Estimates, from a fitted model

Columns: ML-estimated band gap [eV]; ML-estimated Debye temperature θ_D [kelvin]; ML-estimated incompressibility [GPa]; ML-estimated highest optical mode frequency [meV]
Sr0.99Fe0.01O | 4.9 423 95 30
Zn0.1Cd0.9GeP2 | 1.8 346 78 48
Cu3NbS3.95Se0.05 | 2.6 289 43.0 54
KIn4.94Nd0.06PbO9 | 3.2 343 133 81
LiIn0.8Ga0.2Te2 | 1.8 179 28.5 42
CuGeIrSe4 | 0.75 233 71 34
CaLa1.92Yb0.08Ti3O10 | 3.4 519 149 100
Sn2SbS1.52Se0.48I3 | 1.5 146 20.6 35